Compound, Symmetry, Functional, Result
NbMn6Ge6, P6/mmm, ML-r²SCAN, Drude plasma energy (maximum over directions) 2.34 eV
Sc6AlCu2, Pm, ML-r²SCAN, energy width ΔE of the hyperbolic window 0.000 eV
PtAlSb, F-43m, ML-r²SCAN, dip reflectance 36.9 %
Pb4ZrTiO12, P2_1/c, ML-r²SCAN+rVV10 and HSE06, maximum IR mode intensity 3351 km/mol